Surrogate-model predictions

crystal; method; work of separation [J/m²]
film of Rb2O(111) on K2MgH4(001); ML-predicted r²SCAN+rVV10; 0.23